- Au<sub>2</sub>RuNi<sub>8</sub>AlNb (P1): ML-r2SCAN absorption of a small sphere in water (700 to 1350 nm) 3.16 μm²/μm³
- Ag<sub>2</sub>CoAlO<sub>4</sub> (silver cobalt aluminum oxide) (P-3m1): ML-r²SCANh volume 10.9 Å³ per atom